- calcium molybdate (001) on top of Ba₂HfS₄ (001): ML-r2SCAN+rVV10 interface dipole 0.81 eV
- P63/mmc Pm(0001) on I-4 InPS4(100): ML-r2SCAN+rVV10 interface dipole -1.80 eV
- titanium nitride (100) on top of barium calcium tungstate (001): ML-r2SCAN+rVV10 interface dipole 0.58 eV
- Bi₃Se₄ (0001) on top of aluminum nitride (10-10): ML-r2SCAN+rVV10 interface dipole -0.05 eV